Compound & Space group & System & Theory & Remark & Result \\
\hline
BeTl₂GeS₄ & I4̄2m, tetragonal & - & ML-r2SCANh & - & ion-clamped dielectric constant 6.7 \\
Co₂GaZn₃NbO₁₀ & P4̄2m, tetragonal & at 300 K & ML-r2SCAN & - & isotopically pure lattice thermal conductivity 12 W/(m·K) \\
NaK₃Rb₂Cl₆ & C2/m, monoclinic & - & ML-r2SCAN+rVV10 & - & CBM effective mass 0.4 m_0 \\
Au₆PdCu₂In₁₂Zr₃ & P6̄2m, hexagonal & - & ML-r2SCAN & - & E_f -0.3 eV per atom \\
Al₂LiO₂N & Cmc2₁, orthorhombic & - & ML-r2SCAN+rVV10 & - & bulk modulus B 133 GPa \\
HgP₂ & P4₃2₁2, tetragonal & S_P defect, in the growth that favours it most & ML-r2SCAN with HSE06 band edges & further charges may be stable & midgap formation energy 1.1 eV \\
KNa4Ca4(PO4)4F & P1 & - & ML-r2SCAN, quasi-harmonic to first order & - & r2SCAN-calculated average linear thermal expansivity at T = 300 K 17 ppm/°C \\
BL TaS₂Cl₂ & - & - & ML-r2SCAN+rVV10 & this method failed a lab check & separation work 0.23 J m-2 \\
In2GeTe & P-4m2 & - & ML-r2SCAN+rVV10 & - & bulk modulus B 45 GPa \\
Ti2Pd2InBi & I-42d & - & ML-r2SCAN & - & effective mass of holes 1.4 m_0 \\
BaRb₂O₂ & Pbcn, orthorhombic & Rb_Ba defect, in the growth that favours it most & ML-r2SCAN with HSE06 band edges & further charges may be stable & midgap formation energy 0.0 eV \\
C(0001) (graphite structure)–Ru(0001) interface & - & - & ML-r2SCAN+rVV10 & this method failed a lab check & work of interfacial separation per unit area 0.9 J m-2 \\
BL NaSnPO₃F(OH) & - & - & ML-r2SCAN+rVV10 & this method failed a lab check & separation work 0.57 J m-2 \\
Al2NiRu3 & R-3m & (11-23) surface & ML-RPBE & - & RPBE ΔE_ads(*S) -1.9 eV \\
amorphous Hf$_{0.9}$Bi$_{0.1}$O$_x$N$_y$ (N/(N+O) = 0.43) & - & - & ML-r2SCAN & a learned potential made the glass & static dielectric constant ε_0 25 \\
C₈H₄CuN₂O₄ & Pnma, orthorhombic & (102) surface, from the bulk band edges & ML-r2SCAN+rVV10 & - & E_vac − E_VBM 6.0 eV \\
R-3m Bi2Te2S(0001) on Cmcm MgTi2O5(001) & - & - & ML-r2SCAN+rVV10 with HSE06 band edges & - & valence band lineup (Bi₂Te₂S measured from MgTi₂O₅) 1.4 eV \\
CoLiCs₂Cl₄ & Fddd, orthorhombic & - & ML-r2SCAN+rVV10 & - & CBM effective mass 19 m_0 \\
Zn₄Te₃Se & I4̄2m, tetragonal & Asᵢ defect, in the growth that favours it most & ML-r2SCAN+rVV10 with HSE06 band edges & further charges may be stable & midgap formation energy 2.9 eV \\
PdSc electrode on HfO₂ & - & - & ML-r2SCAN & a learned potential made the glass; this method failed a lab check & effective work function (EWF) 3.5 eV \\
Cr₂MnRbO₈ & P1̄, triclinic & C_O defect & ML-r2SCAN with HSE06 band edges & further charges may be stable & acceptor ionization energy (-/0) 2.2 eV \\
amorphous P-Zn-Ca-O (cation ratio P:Zn:Ca = 70:21:9) & - & - & ML-r2SCAN+rVV10 & a learned potential made the glass & mass per unit volume 2.9 g cm⁻³ \\
Na6SbP & P-6m2 & (0001) surface & ML-r2SCAN & - & E_vac − E_VBM 2.6 eV \\
In0.1875Al0.8125As/Al0.0625Ga0.9375As on InP(001) & - & - & ML-HSE06 with spin–orbit coupling & this method failed a lab check & valence band lineup (In₀.₁₈₇₅Al₀.₈₁₂₅As measured from Al₀.₀₆₂₅Ga₀.₉₃₇₅As) -0.5 eV \\